Approximate values from a learned model.

ML-r2SCAN and r2SCAN+rVV10 predicts that K<sub>7</sub>Mn<sub>6</sub>S<sub>8</sub>Te<sub>6</sub>Ti<sub>3</sub> (P23) has an electronic permittivity of 5.7.
ML-HSE06, on the structure from r2SCAN predicts that Na7MgTiAuO7 (P-1) has an electronic permittivity of 3.1.
ML-r2SCAN and r2SCAN+rVV10 predicts that Ge2SeS (P21/m) has an electronic permittivity of 12.
ML-r²SCAN predicts that La3Zn4Ag7P18 (P63/mcm) has an electronic permittivity by r2SCAN of 14.
ML-HSE06, on the structure from r2SCAN gives GdAsO4 (I41/amd) an electronic permittivity in HSE06 of 3.3.
ML-r2SCAN0 predicts that F<sub>28</sub>GaHo<sub>3</sub>Sr<sub>8</sub> (P2<sub>1</sub>) has an electronic permittivity of 2.1.
ML-r²SCAN gives Mg<sub>23</sub>N<sub>16</sub>Pt (Cc) an electronic permittivity of 6.3.
ML-HSE06 predicts that melilite-type Be<sub>2</sub>O<sub>7</sub>SiY<sub>2</sub> has an electronic permittivity of 3.3.
ML-HSE06 gives CdFe<sub>9</sub>MgO<sub>20</sub>Pu<sub>2</sub> (Cmmm) an electronic permittivity of 5.7.
ML-r²SCAN predicts that C<sub>2</sub>CdIr<sub>2</sub>K<sub>8</sub>O<sub>15</sub> (R-3m) has an electronic permittivity of 4.0.
ML-PBEsol+U gives Ga<sub>2</sub>O<sub>16</sub>Zn<sub>13</sub> (R-3m) an electronic permittivity of 5.1.
ML-r²SCAN gives Ba<sub>2</sub>O<sub>8</sub>ReTi<sub>2</sub> (C2/m) an electronic permittivity of 5.1.
ML-r2SCAN+U and HSE06 gives MgInCrO4 (P4122) an electronic permittivity of 3.8.
ML-HSE06 gives LaNbO<sub>6</sub>Ti (P-31c) an electronic permittivity of 4.4.
ML-HSE06 predicts that Al<sub>6</sub>Ba<sub>6</sub>O<sub>18</sub>SrZr (R-3) has an electronic permittivity of 3.1.
ML-HSE06 gives InTe<sub>3</sub>Y (Ama2) an electronic permittivity of 7.3.